Predictions of a model fitted to DFT for known or invented materials (not simulated directly):

We ran ML-r²SCAN on Tb₄CTe₂Se (#10) and found that its reflectivity for light of wavelength 633 nm is 28 %.

When PaGeTe (#129) is calculated with ML-r²SCAN+rVV10, the reflectivity for light of wavelength 633 nm is 41 %.